Machine-learning estimates, not calculations

At the ML-HSE06 level, interstitial Li next to interstitial Mn in diamond (C) (remark: shallow levels aren't counted) shows a transition level above valence band (+3/+2) of 0.67 eV.
According to surrogate HSE06, substitutional strontium on the zirconium sublattice paired with a beryllium interstitial in monoclinic ZrO2 (remark: shallow levels aren't counted) has a transition level above valence band (0/-2) of 4.67 eV.
According to ML-HSE06, Ba on Hf's site next to Sr on Hf's site in monoclinic HfO2 (remark: shallow levels aren't counted) has a 0/-2 level relative to the VBM of 1.55 eV.
According to ML-HSE06, an iron atom at an interstitial site beside a zinc atom occupying a silicon site in silicon (remark: shallow levels aren't counted) has a location of ε(+1/0) above the valence band edge of 0.15 eV.